According to ML-DFT (r2SCAN), amorphous W44B34Si22 (remark: a learned potential made the glass) has a mean coordination of 10.5.
According to ML-r2SCAN+rVV10, a-Ge0.17Te0.65S0.18 (remark: a learned potential made the glass) has a mean coordination of 2.4.
According to ML-DFT (r2SCAN), Fe0.62Zr0.21B0.17 metallic glass (remark: a learned potential made the glass) has a mean coordination of 11.9.
According to ML-DFT (r2SCAN), Co0.55Hf0.07Fe0.06B0.32 metallic glass (remark: a learned potential made the glass) has a mean coordination of 11.8.
According to ML-r2SCAN+rVV10, amorphous Ge25As43Te28Sn4 (remark: a learned potential made the glass) has a mean coordination of 3.0.
At the ML-DFT (r2SCAN) level, Fe0.77Co0.09B0.14 metallic glass (remark: a learned potential made the glass) shows a mean coordination of 12.4.
At the ML-DFT (r2SCAN) level, amorphous Ni77W8Si15 (remark: a learned potential made the glass) shows a mean coordination of 12.2.
At the ML-r2SCAN+rVV10 level, amorphous Ba9Se54S37 (remark: a learned potential made the glass) shows a mean coordination of 2.5.
At the ML-DFT (r2SCAN) level, Ni0.82W0.14Fe0.04 metallic glass (remark: a learned potential made the glass) shows a mean coordination of 12.3.
According to ML-DFT (r2SCAN), a-Ta0.25Ti0.15Si0.2P0.4 (remark: a learned potential made the glass) has a mean coordination of 9.1.
According to ML-r2SCAN+rVV10, a-Zr0.3Se0.48S0.22 (remark: a learned potential made the glass) has a mean coordination of 4.2.
According to ML-r2SCAN+rVV10, a-Ge0.31Si0.37Se0.32 (remark: a learned potential made the glass) has a mean coordination of 3.4.
According to ML-r2SCAN+rVV10, amorphous Si28Ge16Se56 (remark: a learned potential made the glass) has a mean coordination of 2.8.
At the ML-DFT (r2SCAN) level, amorphous Fe41Cr35B24 (remark: a learned potential made the glass) shows a mean coordination of 12.1.
According to ML-r2SCAN+rVV10, a-Zr0.16Pt0.1C0.67H0.07 (ρ = 2.370 g/cm³) (remark: a learned potential made the glass; the potential biases the coordination) has a mean coordination of 4.1.
At the ML-DFT (r2SCAN) level, Co0.38Ni0.28B0.34 metallic glass (remark: a learned potential made the glass) shows a mean coordination of 11.7.